Approximate values from a learned model

Q: What does ML-r2SCAN give for the orthorhombic Ga$_2$TaSbO$_8$ (010) surface (Cmmm) (from the bulk band edges)?
A: The E$_{vac}$ − E$_{VBM}$ is 7.81 eV.

Q: What does ML-r2SCAN give for monoclinic ScTi$_7$Co$_4$W$_4$N$_{20}$ (Pc)?
A: The estimated energy band gap is 0.00 eV.

Task: estimate the ML-r²SCAN+rVV10 result for the cubic CuSb$_2$S$_4$ (110) surface (Fd-3m).
Answer: work function Φ 5.09 eV

Q: What does ML-DD-RSH-CAM give for the $\mathrm{Nb_{Te}}$ defect in rhombohedral TeSe$_2$ (R-3m) (remark: further charges may be stable)?
A: The (0/+) defect level above the top of the valence band is 0.34 eV.

Task: estimate the ML-r2SCAN result for tetragonal Hf$_2$ZrPd$_4$Sn$_4$ (I-42m).
Answer: bulk modulus K 120 GPa

Q: What does ML-r2SCAN give for monoclinic CaGaO$_2$Br (C2/m)?
A: The electron effective mass is 0.38 m_0.

Task: estimate the ML-r²SCAN and r²SCAN+rVV10 result for hexagonal K$_4$CeHfSe$_2$S$_4$ (P6$_3$mc).
Answer: ε$_s$ 12.8

Q: What does ML-r²SCAN+U give for the cubic ZrV$_2$O$_4$ (111) surface (Fd-3m) (from the bulk band edges)?
A: The E$_{vac}$ − E$_{VBM}$ is 3.09 eV.

Q: What does ML-r²SCAN+rVV10 with HSE06 band edges give for P63/mmc V2AlC(0001) on I4/mcm KInTe2(100) (remark: this method failed a lab check)?
A: The Schottky barrier Φ$_n$ is 0.23 eV.

Q: What does ML-r2SCAN give for tetragonal TaNb$_5$Sb$_2$ (P-4m2)?
A: The shear elastic modulus is 89 GPa.

Task: estimate the ML-r²SCAN0 result for orthorhombic Rb$_2$NaLiMg$_2$P$_4$O$_{14}$ (Cmc2$_1$).
Answer: ΔE$_f$ -2.69 eV/atom

Task: estimate the ML-r2SCAN result for hexagonal KMgGe$_4$ (P6/mmm).
Answer: ΔE$_f$ -0.08 eV/atom

Task: estimate the ML-r²SCAN+rVV10 result for monoclinic K$_3$CeSc$_2$Se$_6$ (C2/m).
Answer: electron effective mass 1.08 m_0

Task: estimate the ML-r2SCAN result for the orthorhombic TiSnBi (010) surface (Fddd).
Answer: γ$_{surf}$ 0.79 J/m2

Q: What does ML-HSE06 give for the $\mathrm{F_{Se}}$ defect in hexagonal MoSeS (P-6m2) (remark: further charges may be stable)?
A: The (0/+) defect level above the top of the valence band is 0.71 eV.

Task: estimate the ML-r2SCAN result for monoclinic GaSiSbTe (C2/m).
Answer: r2SCAN-calculated ε$_{inf}$ 10.7

Q: What does ML-r2SCAN give for the neutral $\mathrm{V_{Ni}}$ defect in orthorhombic Ba$_2$PdNi (Pmmn) (at the Ni-rich extreme)?
A: The energy of formation is 0.21 eV.

Task: estimate the ML-r2SCAN result for the ErAs/GaSb (001) contact.
Answer: specific interface energy γ$_i$ 0.74 J/m2

Q: What does ML-r²SCAN with HSE06 band edges give for the $\mathrm{Cr_{Ti}}$ defect in trigonal CaTiTeO$_6$ (P312) (remark: further charges may be stable)?
A: The acceptor ionization energy (-/0) is 2.74 eV.

Q: What does ML-HSE06 give for the $\mathrm{F_{S}}$ defect in tetragonal SrS$_3$ (P-42$_1$m) (remark: further charges may be stable)?
A: The (0/+) defect level above the top of the valence band is 0.47 eV.

Q: What does ML-r2SCAN give for orthorhombic Ba$_2$SrAgSn$_3$Pd (Cmcm)?
A: The estimated energy band gap is 0.00 eV.

Task: estimate the ML-r2SCAN result for orthorhombic La$_2$In$_3$Ge$_2$Pd$_3$Rh (Immm).
Answer: average linear thermal expansivity at T = 300 K 13.4 ppm/°C

Q: What does ML-HSE06 with spin–orbit coupling give for the AlAs$_{1-x}$Sb$_x$ (x = 0.3125)/Al$_x$Ga$_{1-x}$As (x = 0.4375) heterojunction on a (001) MgS$_{0.0625}$Te$_{0.9375}$ substrate (remark: this method failed a lab check)?
A: The valence band lineup (AlAs$_{0.6875}$Sb$_{0.3125}$ measured from Al$_{0.4375}$Ga$_{0.5625}$As) is -0.09 eV.

Q: What does ML-r2SCAN give for the trigonal BaCuAu$_2$Zn$_2$ (0001) surface (P-3m1)?
A: The work function Φ is 1.76 eV.

Q: What does an ML model of a dielectric-dependent hybrid with spin–orbit coupling give for the PbTiO$_3$/LaScO$_3$ heterojunction on a (001) Sr$_{0.5}$Pb$_{0.5}$Hf$_{0.5}$Sn$_{0.5}$O$_3$ substrate (remark: this method failed a lab check)?
A: The valence band lineup (PbTiO$_3$ measured from LaScO$_3$) is 1.06 eV.

Task: estimate the ML-r²SCAN+rVV10 result for a cubic GaP (110)/cubic ThRh$_3$ (110) junction (remark: this method failed a lab check).
Answer: interface separation energy 3.34 J/m2

Task: estimate the ML-r2SCAN result for tetragonal SrHf$_2$Al$_3$CrCu$_3$Si$_2$ (P4/mbm).
Answer: ΔE$_f$ -0.40 eV/atom

Q: What does ML-r2SCAN give for MnCr2GeSe6 (R3)?
A: The bulk modulus K is 73 GPa.

Task: estimate the ML-r2SCAN result for the (001) surface of TlPbSnTaO6 (Aem2).
Answer: γ$_{surf}$ 0.78 J/m2

Task: estimate the ML-HSE06 result for a-GaSiAsS (atomic ratio Ga:Si:As:S = 8:2:14:76) (remark: a learned potential made the glass).
Answer: estimated energy gap excluding band tails 2.56 eV

Task: estimate the ML-r²SCAN+rVV10 with HSE06 band edges result for the $\mathrm{Si_{Ga}}$ defect in orthorhombic Ba$_2$GaAlSe$_5$ (Cmc2$_1$) (under the most favorable growth conditions for the defect) (remark: further charges may be stable).
Answer: defect formation energy E^f for a mid-gap Fermi level 0.55 eV

Task: estimate the ML-r²SCAN+rVV10 result for the monoclinic K$_3$BAs$_2$ (31-2) surface (C2/c) (from the bulk band edges).
Answer: E$_{vac}$ − E$_{VBM}$ 3.19 eV